Estimates from a network trained on simulations

ML-r²SCAN+rVV10 with HSE06 band edges predicts that cubic Mg2Sn(110) on a tetragonal NiF2(100) substrate has a ΔEv (Mg2Sn relative to NiF2) of 4.16 eV.
ML-r²SCAN+rVV10 with HSE06 band edges predicts that cubic RbI(100) on an orthorhombic TlF3(101) substrate has a ΔEv (RbI relative to TlF3) of 3.21 eV.
ML-r²SCAN+rVV10 with HSE06 band edges predicts that cubic NaBr(100) on a tetragonal ScVO4(100) substrate has a ΔEv (NaBr relative to ScVO4) of 1.40 eV.
ML-r²SCAN+rVV10 with HSE06 band edges predicts that cubic CeO2(110) on a cubic ScPtSb(110) substrate has a ΔEv (CeO2 relative to ScPtSb) of -3.09 eV.
ML-r²SCAN+rVV10 with HSE06 band edges gives cubic MgS(100) on a β-TeO3(01-12) substrate a ΔEv (MgS relative to TeO3) of 2.05 eV.
ML-r²SCAN+rVV10 with HSE06 band edges predicts that orthorhombic CaCl2(100) on a TiO2(101) (P4_2/mnm) substrate has a ΔEv (CaCl2 relative to TiO2) of -0.38 eV.
ML-r²SCAN+rVV10 with HSE06 band edges gives chalcopyrite MgGeP2(001) on a cubic BaSnO3(100) substrate, coincidence cell 2 a ΔEv (MgGeP2 relative to BaSnO3) of 2.38 eV.
ML-r²SCAN+rVV10 with HSE06 band edges predicts that hexagonal GaN(10-10) on a cubic SrZrO3(100) substrate has a ΔEv (GaN relative to SrZrO3) of 0.94 eV.
ML-r²SCAN+rVV10 with HSE06 band edges predicts that monoclinic HfO2(11-1) on a cubic ScN(100) substrate has a ΔEv (HfO2 relative to ScN) of -2.59 eV.
ML-r²SCAN+rVV10 with HSE06 band edges gives Pm-3m SrTiO3(100) on F-43m AlP(110), fit 3 a ΔEv (SrTiO3 relative to AlP) of -2.19 eV.
ML-r²SCAN+rVV10 with HSE06 band edges predicts that Fddd RuGa2(001) on P63/mmc WSe2(0001) has a ΔEv (RuGa2 relative to WSe2) of 1.07 eV.
ML-r²SCAN+rVV10 with HSE06 band edges predicts that tetragonal SnO(001) on a monoclinic ScNbO4(010) substrate has a ΔEv (SnO relative to ScNbO4) of 3.35 eV.
ML-r²SCAN+rVV10 with HSE06 band edges predicts that tetragonal AlGaAs2(100) [zincblende (110)] on a trigonal GeO2(10-11) substrate has a ΔEv (AlGaAs2 relative to GeO2) of 3.67 eV.
ML-r²SCAN+rVV10 with HSE06 band edges predicts that B1 KF(100) on a wolframite-type ZnWO4(110) substrate has a ΔEv (KF relative to ZnWO4) of -0.65 eV.
ML-r²SCAN+rVV10 with HSE06 band edges gives rhombohedral TlErS2(0001) on a tetragonal InGaSb2(100) [zincblende (110)] substrate (remark: 4f levels left out) a ΔEv (TlErS2 relative to InGaSb2) of -0.05 eV.
ML-r²SCAN+rVV10 with HSE06 band edges gives tetragonal Ba2ZrO4(001) on an orthorhombic Ba5Sb4(001) substrate a ΔEv (Ba2ZrO4 relative to Ba5Sb4) of -2.94 eV.